ML-r²SCAN predicts that BaAuIn3 in I4mm, no. 107 has a modulus of elasticity in shear of 23.4 GPa.
ML-r2SCAN with hybrid band edges predicts that the a-Ca2Nb2O7/1L-MoS2 interface (remark: a learned potential made the glass; this method failed a lab check) has a band offset CBM(Ca2Nb2O7) − CBM(MoS2) of 2.14 eV.
ML-r2SCAN+rVV10 with HSE06 band edges gives P4/mmm MnPt(101) on P-31m CaSb2O6(11-20) (remark: this method failed a lab check) a barrier height ΦBn of 1.37 eV.
ML-r²SCAN gives Sb6TeO12 in R-3, no. 148 (at 300 K) a lattice thermal conductivity κl in the absence of isotopic disorder of 2.11 W/mK.